Estimated by a model fitted to DFT

crystal & theory & remark & work of separation [J/m²] \\
\hline
CrB (021) grown on Ba2NF (10-14) & estimated r²SCAN+rVV10 & this method failed a lab check: work of separation & 2.1 \\
Sb(0001) on CaF2(110) (fluorite structure) & estimated r²SCAN+rVV10 & this method failed a lab check: a work of adhesion's change between two substrates & 0.3 \\
Ge2Sb2Te5 (0001) grown on cubic ZnS (111)B & estimated r²SCAN+rVV10 & - & 0.4 \\
NiSb (10-11) grown on LaOS (111) & estimated r²SCAN+rVV10 & this method failed a lab check: work of separation & 1.2 \\
PaN (111) grown on Al4CO4 (110) & estimated r²SCAN+rVV10 & this method failed a lab check: work of separation & 1.9 \\
YPtSb (110) grown on Sb2Se3 (100) & estimated r²SCAN+rVV10 & - & 0.9 \\
Nb-terminated Nb2AlC (0001) (211 MAX type) covered by RuAl (110) & estimated r²SCAN+rVV10 & this method has passed no lab check, and failed one on pairs that react & 5.1 \\
F-43m ZnSe(110) on Fm-3m SrTe(100) & estimated r²SCAN+rVV10 & - & 0.3 \\
NbRu (101) grown on YNiSb (110) & estimated r²SCAN+rVV10 & this method failed a lab check: work of separation & 3.2 \\
ThNi2 (10-11) grown on CaS (100) & estimated r²SCAN+rVV10 & this method failed a lab check: work of separation & 0.9 \\
TiB2 (10-11) grown on Zr3Te (101) & estimated r²SCAN+rVV10 & - & 2.9 \\
Cu(111) on CoSi(001) (FeSi structure) & estimated r²SCAN+rVV10 & this method has passed no lab check, and failed one on pairs that react & 3.3 \\
Gd2BiO2 (101) grown on HgIn (10-14) & estimated r²SCAN+rVV10 & - & 1 \\
ZrC (100) grown on ScRh3 (111) & estimated r²SCAN+rVV10 & - & 3 \\
LaSe (100) grown on YGe (111) & estimated r²SCAN+rVV10 & - & 1 \\
ZrSiO4 (101) (zircon type) covered by Ba (110) & estimated r²SCAN+rVV10 & this method failed a lab check: a work of adhesion's change between two substrates & 1.4 \\
Pt-terminated PtCoO2 (0001) (delafossite type) covered by CuAu (101) & estimated r²SCAN+rVV10 & this method has passed no lab check, and failed one on pairs that react & 4.2 \\
ScSe (100) grown on As2O5 (100) & estimated r²SCAN+rVV10 & this method failed a lab check: work of separation & 3 \\
Fd-3m LaPt2(100) on Fm-3m LiBr(100) & estimated r²SCAN+rVV10 & this method failed a lab check: work of separation & 0.6 \\
Au (110) grown on YScO3 (100) & estimated r²SCAN+rVV10 & this method failed a lab check: work of separation & 1 \\
Ag(111) on V2O5(001) (shcherbinaite structure) & estimated r²SCAN+rVV10 & this method failed a lab check: a work of adhesion's change between two substrates & 0.8 \\
HfSiO4 (100) grown on Al5C3N (0001) & estimated r²SCAN+rVV10 & - & 1 \\
ScSe (100) grown on ScAs (100) & estimated r²SCAN+rVV10 & - & 1.4 \\
Cmcm Zr3AlN(001) on Fm-3m Pt(111) & estimated r²SCAN+rVV10 & - & 5.1 \\
Ag3Sn (001) grown on Ni2Si (001) & estimated r²SCAN+rVV10 & - & 2.6 \\
ZrN (100) grown on ZrH2 (101) & estimated r²SCAN+rVV10 & - & 1.6 \\
Nb2C (01−12) (anti-CdI2 type) covered by Ce (001) & estimated r²SCAN+rVV10 & this method has passed no lab check, and failed one on pairs that react & 3 \\
Pm-3m BaZrO3(110) on P42/mnm MnF2(100) & estimated r²SCAN+rVV10 & - & 1.4 \\
PdTe (10-10) grown on Y2Si2O7 (010) & estimated r²SCAN+rVV10 & this method failed a lab check: work of separation & 0.5 \\
CoAl (100) grown on TiC (100) & estimated r²SCAN+rVV10 & - & 4.7 \\
AgMg(110) on WSi2(101) (molybdenum disilicide structure) & estimated r²SCAN+rVV10 & this method has passed no lab check, and failed one on pairs that react & 2.2 \\
CdO (100) grown on Ca4Sb2O (001) & estimated r²SCAN+rVV10 & - & 1.1 \\